Estimated by a model fitted to DFT

* 4H-SiC [P63mc], Bi on C's site next to a vacancy of Si: ML-estimated HSE06 neutral complex dissociation energy 6.2 eV
* α-quartz SiO2, first-neighbour pair formed by the Sn-on-Si substitution and the Nb_Si substitutional defect: ML-estimated HSE06 charge-neutral pair binding energy 0.23 eV
* α-Al2O3, P_Al-Li_i pair: ML-estimated HSE06 (remark: shallow levels aren't counted) ε(-1/-3) − E_V 6.83 eV
* monoclinic HfO2, Br on O's site next to interstitial Mn: ML-HSE06 binding energy (positive if they attract) (between neutral defects) 1.47 eV
* wurtzite AlN [P63mc], one As atom in place of a host N atom adjacent to Si occupying one Al site: ML-estimated HSE06 (remark: shallow levels aren't counted) +2/+1 level below the conduction band minimum 5.01 eV
* diamond-cubic Ge [Fd-3m], N_Ge-Zn_Ge complex: surrogate HSE06 binding energy (positive if they attract) (N_Ge(+1) + Zn_Ge(-2) → N_Ge–Zn_Ge(-1)) 1.41 eV
* monoclinic ZrO2, complex of barium at a zirconium site and niobium at a zirconium site: surrogate HSE06 fixed-charge binding energy for Ba_Zr(-2) + Nb_Zr(-1) → Ba_Zr–Nb_Zr(-3) -0.23 eV
* silicon, nearest-neighbour pair of an extra Mn atom between lattice sites and Cr at an interstitial site: estimated HSE06 (remark: shallow levels aren't counted) +2/+1 level below the conduction band minimum 0.77 eV
* rutile TiO2, S_O-O_i complex: ML-HSE06 (remark: shallow levels aren't counted) transition level above valence band (+6/+4) 1.08 eV
* β-Si3N4, Ti on Si's site next to interstitial Li: estimated HSE06 equilibrium binding energy at the valence band's top 0.18 eV
* HfZrO4 [Pc], 1NN complex of the Be-on-Hf substitution with O at a site normally held by Zr, an ordered alloy: ML-estimated HSE06 complex binding energy for total charge -3 0.5 eV